Estimates for ideal, clean interfaces

| Compound | Functional | Work of separation per unit area [J m-2] |
|---|---|---|
| orthorhombic SiS2 (100) with a cubic Si (110) overlayer | estimated r2SCAN+rVV10 | 0.24 |